Hg1 O7 Si2 Sr2 (space group No. 113)
functional: ML-r2SCAN
size of hydrostatic d: 0.0 pC/N

LuAgSe2 (space group P-421m)
functional: ML-r2SCAN+rVV10 and r2SCAN
size of hydrostatic d: 0.1 pC/N

BaAg2SnSe2S2 (space group C2)
functional: ML-r2SCAN+rVV10 and r2SCAN
size of hydrostatic d: 1.5 pC/N

S3 Tb1 V1 (space group No. 9)
functional: ML-r2SCAN and HSE06
size of hydrostatic d: 4.8 pC/N